Crystal  Space group  Case  Theory  Remark  Result
a-Si₀.₆₆Y₀.₂₃Al₀.₁₁O₀.₇₃₂N₀.₇₃₂  -  -  ML-r²SCAN+rVV10  a learned potential made the glass  elastic modulus (E) 146 GPa
(110) Mg₂VF₆ surface  P4₂/mnm  -  ML-r²SCAN+U  -  ionization potential (IP) 4.55 eV
KAgPtF₆  P3̄1c  -  ML-r2SCAN  -  CBM effective mass 9.9 m_e
Pd₃Sn in contact with AlP (001)  -  -  ML-r2SCAN  -  interfacial energy 0.64 J/m2
CsBaNp₂O₇  P4/mmm  -  ML-r2SCAN  -  direction-averaged coefficient of linear thermal expansion (CLTE) at 300 K 9.9 ×10⁻⁶ K⁻¹
Sc₁₄Cu₇Si₇Ag  Cm  -  ML-r2SCAN  without LO-TO splitting  highest Γ-point phonon frequency 341 1/cm
Tb6Sc9Bi8Se2S21  C2  (11-1) surface  ML-RPBE  -  carbon adsorption energy calculated with the RPBE functional 3.71 eV
a-La₀.₉Hf₀.₁O₁.₁₃N₀.₂₈/AlGaAs₂ stack  -  -  ML-r²SCAN with hybrid band edges  a learned potential made the glass; this method failed a lab check  band offset CBM(insulator) − CBM(semiconductor) 0.83 eV
Fd-3m Lu2Sn2O7(110) on P6422 TaSi2(10-10)  -  -  ML-r²SCAN+rVV10  this method failed a lab check  work of separation per unit area 2.12 J/m2
Rh₃SIBr₆  P3m1  -  ML-r²SCAN+rVV10  -  effective mass of a hole (m*_h) 3.2 m_e
R-3c Ni3C(01-12) on C2/m Ni3Sn4(100)  -  -  ML-r²SCAN+rVV10  this method failed a lab check  work of separation per unit area 3.62 J/m2
Ir (111)/ZnAl₂O₄ (001) (spinel structure) stack  -  -  ML-r²SCAN+rVV10 with HSE06 band edges  -  Schottky barrier height for electrons 3.15 eV
Ta₂O₅  Cm  carbon substitutional on oxygen, at the chemical potential limit most favorable to the defect  ML-r²SCAN with HSE06 band edges  further charges may be stable  midgap formation energy 2.66 eV
ML arsenene on a HfTe₂ electrode  -  -  ML-r²SCAN+rVV10 with HSE06 band edges  this method failed a lab check  Schottky barrier height for electrons 1.27 eV
Y₃Mg₂Tl  P3̄m1  -  ML-r2SCAN  -  shear modulus 29.5 GPa
amorphous B62Zn26Ti12 oxide  -  -  ML-r²SCAN+rVV10  a learned potential made the glass  mass density ρ_m 3.10 g/cc
Mo₃Ge in contact with Si (110), with Sn segregated at the interface  -  -  ML-r²SCAN with HSE06 band edges  this method failed a lab check  Schottky barrier height for electrons 0.46 eV
C₆H₆AgLiN₄  Cmc2₁  -  ML-r2SCAN  -  predicted band gap E_g 3.73 eV
scheelite-type CaWO₄ (001)/cubic InP (110) stack  -  -  ML-r²SCAN+rVV10 with HSE06 band edges  -  band offset VBM(film) − VBM(substrate) -3.35 eV
Li3AsO4  P-43m  -  ML-r²SCAN+U  -  formation energy per atom -2.11 eV atom⁻¹
BaS₃  P4̄2₁m  arsenic substitutional on sulfur  ML-DD-RSH-CAM  further charges may be stable  acceptor ionization energy (0/-1) 1.53 eV
(112̄6) NiIrPt₂ surface  R3m  -  ML-r2SCAN  -  work function Φ 5.27 eV
Hf₂Co  P3m1  -  ML-r2SCAN  -  plasma frequency ω_p 2.37 eV
(112̄3) MgGeN₂ surface  P6₃/mmc  -  ML-r²SCAN+rVV10  -  ionization potential (IP) 4.79 eV